Properties predicted by machine learning.

With ML-r²SCAN and r²SCAN+rVV10, we obtain for Ag2In2OS3 [C2] an εs of 10.8.
Calculations on Hg3W2O9 [P21/m] with ML-HSE06 yield an εs of 8.1.
With ML-r2SCAN, we obtain for H14C11N5O2 [P1] an εs of 3.89.
With ML-r2SCAN, we obtain for Pb2(PO4)I [P2_1/c] an εs of 23.1.